ML-r2SCAN, quasi-harmonic to first order predicts that Cd1 O4 Tl2 (R-3) has a r2SCAN-calculated average linear thermal expansivity at room temperature of 4.9 10⁻⁶/K.

ML-r2SCAN, quasi-harmonic to first order predicts that Ga1 Mg1 Na1 O6 W1 (P21) has a r2SCAN-calculated average linear thermal expansivity at room temperature of 10.3 10⁻⁶/K.

ML-r2SCAN meta-GGA gives C1 Hf2 P1 (P4/mmm) an average linear thermal expansivity at room temperature of 6.8 10⁻⁶/K.

ML-r2SCAN, quasi-harmonic to first order gives Ga3 Ge1 Ta2 (Pmma) a r2SCAN-calculated average linear thermal expansivity at room temperature of 10.0 10⁻⁶/K.

ML-r2SCAN, quasi-harmonic to first order predicts that Ga2 Pu1 Zn1 (Cmcm) has a r2SCAN-calculated average linear thermal expansivity at room temperature of 17.4 10⁻⁶/K.

ML-r2SCAN, quasi-harmonic to first order gives TmCrSi (Pnma) a r2SCAN-calculated average linear thermal expansivity at room temperature of 10.2 10⁻⁶/K.

ML-r2SCAN, quasi-harmonic to first order predicts that Ba4 Ge3 Ni2 Sn1 (Pnma) has a r2SCAN-calculated average linear thermal expansivity at room temperature of 16.8 10⁻⁶/K.

ML-r2SCAN meta-GGA gives Al1 Er7 Ge11 Ti7 (C2221) an average linear thermal expansivity at room temperature of 10.4 10⁻⁶/K.

ML-r2SCAN, quasi-harmonic to first order gives Ta3V2CoC (Fd-3m) a r2SCAN-calculated average linear thermal expansivity at room temperature of 5.8 10⁻⁶/K.

ML-r2SCAN, quasi-harmonic to first order predicts that Ti4MoGa3 (C2/m) has a r2SCAN-calculated average linear thermal expansivity at room temperature of 9.3 10⁻⁶/K.

ML-r2SCAN, quasi-harmonic to first order gives Al1 In2 Mn1 O6 (Cm) a r2SCAN-calculated average linear thermal expansivity at room temperature of 6.1 10⁻⁶/K.

ML-r2SCAN, quasi-harmonic to first order predicts that ilmenite-type calcium stannate has a r2SCAN-calculated average linear thermal expansivity at room temperature of 6.8 10⁻⁶/K.

ML-r2SCAN, quasi-harmonic to first order predicts that Fe1 In1 O6 Te1 (P212121) has a r2SCAN-calculated average linear thermal expansivity at room temperature of 5.9 10⁻⁶/K.

ML-r2SCAN meta-GGA predicts that C9 Se1 Si1 Ti9 Zr3 (Pm-3m) has an average linear thermal expansivity at room temperature of 7.1 10⁻⁶/K.

ML-r2SCAN, quasi-harmonic to first order gives Be3 Li2 O8 Sr3 (I-42d) a r2SCAN-calculated average linear thermal expansivity at room temperature of 12.3 10⁻⁶/K.

ML-r2SCAN+rVV10 gives O1 S7 Sr3 V2 (P31m) an average linear thermal expansivity at room temperature of 16.1 10⁻⁶/K.